Properties predicted by machine learning (not calculations).

Al0.75In0.25P/In0.25Al0.75As0.1875P0.8125 heterojunction on AlP(001) by ML-HSE06 with spin–orbit coupling => predicted first layer's gap 2.03 eV
In0.25Ga0.75As0.25Sb0.75/GaSb heterojunction on GaP0.3125Sb0.6875(001) by ML-HSE06 with spin–orbit coupling => predicted first layer's gap 0.423 eV
Sn0.125Ge0.875/Ge0.71875Si0.28125 heterojunction on Sn(001) by ML-HSE06 with spin–orbit coupling => predicted first layer's gap 0.075 eV
Mg0.25Zn0.75Se/Al0.625In0.375As heterojunction on GaAs(110) by ML-HSE06 with spin–orbit coupling => predicted first layer's gap 2.54 eV
AlN/In0.25Al0.6875Ga0.0625N heterojunction on GaN(0001) by ML-HSE06 with spin–orbit coupling => predicted first layer's gap 5.19 eV
GaSb/Al0.1875Ga0.8125As0.5P0.5 on GaAs(110) by ML-HSE06 with spin–orbit coupling => predicted first layer's gap 0.334 eV
In0.1875Ga0.8125As0.0625Sb0.9375/InAs heterojunction on InAs(001) by ML-HSE06 with spin–orbit coupling => predicted first layer's gap 0.407 eV
In0.75Ga0.25As0.8125Sb0.1875/In0.5625Al0.4375As0.375Sb0.625 heterojunction on InAs(001) by ML-HSE06 with spin–orbit coupling => predicted first layer's gap 0.158 eV
Ge0.3125Si0.6875/Ge0.5Si0.5 heterojunction on GaAs(110) by ML-HSE06 with spin–orbit coupling => predicted first layer's gap 0.88 eV
Hg0.5625Zn0.4375S0.6875Te0.3125/Al0.6875In0.3125As heterojunction on InAs0.875Sb0.125(001) by ML-HSE06 with spin–orbit coupling => predicted first layer's gap 0.402 eV
In0.1875Ga0.8125As0.6875P0.3125/Al0.1875Ga0.8125As0.625P0.375 on GaAs(001) by ML-HSE06 with spin–orbit coupling => predicted first layer's gap 1.38 eV
Ga0.5Al0.5P/Ga0.6875In0.3125P heterojunction on GaAs(001) by ML-HSE06 with spin–orbit coupling => predicted first layer's gap 1.79 eV
In0.75Al0.25As0.3125P0.125Sb0.5625/Cd0.875Hg0.125Te heterojunction on CdTe(001) by ML-HSE06 with spin–orbit coupling => predicted first layer's gap 0.255 eV
Hg0.25Zn0.75S0.5Te0.5/Ga0.0625Al0.9375As heterojunction on GaAs(110) by ML-HSE06 with spin–orbit coupling => predicted first layer's gap 1.39 eV
MgSe0.9375S0.0625/Al0.9375In0.0625As heterojunction on GaAs(001) by ML-HSE06 with spin–orbit coupling => predicted first layer's gap 3.30 eV
In0.6875Al0.25Ga0.0625P/GaSb0.375As0.625 heterojunction on Ge(110) by ML-HSE06 with spin–orbit coupling => predicted first layer's gap 1.95 eV
Al0.1875In0.8125P/AlP0.1875As0.8125 heterojunction on GaAs(001) by ML-HSE06 with spin–orbit coupling => predicted first layer's gap 1.86 eV
Hg0.3125Zn0.6875S0.1875Se0.8125/InAs0.75P0.25 on InP(001) by ML-HSE06 with spin–orbit coupling => predicted first layer's gap 1.27 eV
In0.5625Ga0.4375As/Al0.625Ga0.375As0.5Sb0.5 on GaSb(001) by ML-HSE06 with spin–orbit coupling => predicted first layer's gap 0.257 eV
CdSe0.1875S0.8125/In0.0625Al0.9375As0.4375Sb0.5625 heterojunction on GaAs(001) by ML-HSE06 with spin–orbit coupling => predicted first layer's gap 1.79 eV
In0.3125Al0.6875P/GaAs0.875P0.125 on GaAs(001) by ML-HSE06 with spin–orbit coupling => predicted first layer's gap 2.10 eV
AlP0.9375As0.0625/Al0.8125In0.1875As heterojunction on GaAs(001) by ML-HSE06 with spin–orbit coupling => predicted first layer's gap 1.87 eV
In0.8125Ga0.1875As0.5625P0.4375/Al0.5Ga0.5P0.25Sb0.75 heterojunction on InP(110) by ML-HSE06 with spin–orbit coupling => predicted first layer's gap 0.88 eV
Ga0.125In0.875As/Al0.375In0.625P heterojunction on InP(110) by ML-HSE06 with spin–orbit coupling => predicted first layer's gap 0.391 eV
Ga0.75In0.25Sb/Al0.75In0.25As heterojunction on GaSb(001) by ML-HSE06 with spin–orbit coupling => predicted first layer's gap 0.401 eV
Zn0.4375Hg0.5625Te/AlSb0.875As0.125 heterojunction on InP(001) by ML-HSE06 with spin–orbit coupling => predicted first layer's gap 0.507 eV
Ga0.5In0.5As/In0.3125Al0.25Ga0.4375As heterojunction on GaAs(001) by ML-HSE06 with spin–orbit coupling => predicted first layer's gap 0.77 eV
In0.0625Al0.625Ga0.3125Sb/Al0.4375In0.5625As heterojunction on Al0.1875Ga0.8125Sb(001) by ML-HSE06 with spin–orbit coupling => predicted first layer's gap 1.29 eV
In0.75Al0.0625Ga0.1875P/Ga0.625Al0.375As heterojunction on InP(001) by ML-HSE06 with spin–orbit coupling => predicted first layer's gap 1.46 eV
GaSb0.625As0.375/ZnTe heterojunction on GaAs(001) by ML-HSE06 with spin–orbit coupling => predicted first layer's gap 0.71 eV
Hg0.6875Mg0.3125Se/In0.3125Al0.6875As0.25Sb0.75 on InP(001) by ML-HSE06 with spin–orbit coupling => predicted first layer's gap 0.66 eV
In0.1875Al0.4375Ga0.375As/GaSb heterojunction on InP(001) by ML-HSE06 with spin–orbit coupling => predicted first layer's gap 1.28 eV